| Formula | Theory | Remark | Result |
|---|---|---|---|
| amorphous Ga15Ge7Hf19S59 | ML-HSE06 hybrid DFT | a learned potential made the glass | predicted bandgap without tail states 2.88 eV |
| amorphous SiTiOxNy (Si:Ti = 51:49, O:N = 87:13) | ML-r2SCAN meta-GGA | a learned potential made the glass | predicted band gap including tail states 2.33 eV |
| amorphous SiLaYOxNy (Si:La:Y = 87:11:2, O:N = 86:14) | ML-r2SCAN meta-GGA | a learned potential made the glass | predicted band gap including tail states 3.69 eV |
| amorphous As12S88 | ML-HSE06 hybrid DFT | a learned potential made the glass | predicted bandgap without tail states 3.09 eV |
| amorphous SrSiOxNy (Sr:Si = 69:31, O:N = 75:25) | ML-r2SCAN meta-GGA | a learned potential made the glass | predicted band gap including tail states 2.29 eV |
| amorphous Al51Ti18As18Mg13 oxide | ML-r2SCAN meta-GGA | a learned potential made the glass | predicted band gap including tail states 3.27 eV |
| amorphous SiLaSrOxNy (Si:La:Sr = 69:27:4, O:N = 60:40) | ML-r2SCAN meta-GGA | a learned potential made the glass | predicted band gap including tail states 3.23 eV |
| amorphous Al0.58Ta0.34Si0.08O1.88 | ML-HSE06 hybrid DFT | a learned potential made the glass | predicted band gap including tail states 4.98 eV |
| amorphous Ge10S76Sb14 | ML-r²SCAN+D3 | a learned potential made the glass | predicted bandgap without tail states 1.90 eV |
| amorphous Ga7Se77Si9Te7 | ML-r²SCAN+D3 | a learned potential made the glass | predicted bandgap without tail states 1.43 eV |
| amorphous Si81Gd7Y6Ti6 oxide | ML-r2SCAN meta-GGA | a learned potential made the glass | predicted band gap including tail states 3.77 eV |
| amorphous Al15Se85 | ML-HSE06 hybrid DFT | a learned potential made the glass | predicted bandgap without tail states 2.05 eV |
| amorphous Al0.49Ga0.46Ti0.05O1.525 | ML-HSE06 hybrid DFT | a learned potential made the glass | predicted band gap including tail states 4.59 eV |
| amorphous SiTaOxNy (Si:Ta = 87:13, O:N = 75:25) | ML-r2SCAN meta-GGA | a learned potential made the glass | predicted band gap including tail states 2.55 eV |
| amorphous Ga9Ge16S39Se36 | ML-r²SCAN+D3 | a learned potential made the glass | predicted bandgap without tail states 1.82 eV |
| amorphous AlScSiOxNy (Al:Sc:Si = 44:28:28, O:N = 75:25) | ML-r2SCAN meta-GGA | a learned potential made the glass | predicted band gap including tail states 3.23 eV |
| amorphous Al0.56Te0.37Y0.07O1.685 | ML-r2SCAN meta-GGA | a learned potential made the glass | predicted band gap including tail states 3.00 eV |
| amorphous As16S75Sb9 | ML-r²SCAN+D3 | a learned potential made the glass | predicted bandgap without tail states 1.85 eV |
| amorphous SiTiTaOxNy (Si:Ti:Ta = 58:34:8, O:N = 79:21) | ML-r2SCAN meta-GGA | a learned potential made the glass | predicted band gap including tail states 2.19 eV |
| amorphous Al0.57Ti0.39Ta0.04O1.735 | ML-HSE06 hybrid DFT | a learned potential made the glass | predicted band gap including tail states 4.27 eV |
| amorphous SiScAlLaOxNy (Si:Sc:Al:La = 53:31:10:6, O:N = 69:31) | ML-r2SCAN meta-GGA | a learned potential made the glass | predicted band gap including tail states 3.19 eV |
| amorphous S66Sc34 oxynitride with 37% N | ML-r2SCAN meta-GGA | a learned potential made the glass | predicted band gap including tail states 2.75 eV |
| amorphous Ge46Sb8Te46 | ML-HSE06 hybrid DFT | a learned potential made the glass | predicted bandgap without tail states 1.21 eV |
| amorphous Ge13Te80Se7 | ML-r²SCAN+D3 | a learned potential made the glass | predicted bandgap without tail states 0.95 eV |
| amorphous Al0.63Si0.21Ta0.16O1.765 | ML-HSE06 hybrid DFT | a learned potential made the glass | predicted band gap including tail states 5.14 eV |
| amorphous Ge26Sb24Te50 | ML-HSE06 hybrid DFT | a learned potential made the glass | predicted bandgap without tail states 1.19 eV |
| amorphous Si65Mg29Y6 oxynitride with 30% N | ML-r2SCAN meta-GGA | a learned potential made the glass | predicted band gap including tail states 3.51 eV |
| amorphous As29S53Sb5Se10Si3 | ML-HSE06 hybrid DFT | a learned potential made the glass | predicted bandgap without tail states 2.56 eV |
| amorphous Ga9Ge21Se44Si8Te18 | ML-r²SCAN+D3 | a learned potential made the glass | predicted bandgap without tail states 1.45 eV |
| amorphous Ta49Si41Al10 oxynitride with 38% N | ML-r2SCAN meta-GGA | a learned potential made the glass | predicted band gap including tail states 2.43 eV |
| amorphous SiAlYOxNy (Si:Al:Y = 63:21:16, O:N = 89:11) | ML-HSE06 hybrid DFT | a learned potential made the glass | predicted band gap including tail states 5.00 eV |
| amorphous Mg42Si40Sr13Sc5 oxynitride with 31% N | ML-r2SCAN meta-GGA | a learned potential made the glass | predicted band gap including tail states 3.11 eV |